Machine-learning estimates, not calculations

Task: estimate the ML-r2SCAN+rVV10 result for the OsSi (100)/CaO (100) interface.
Answer: W_sep 1.76 J m-2

Q: What does ML-r2SCAN+rVV10 give for the Pd₃Sn (111)/Tc (0001) interface?
A: The W_sep is 4.36 J m-2.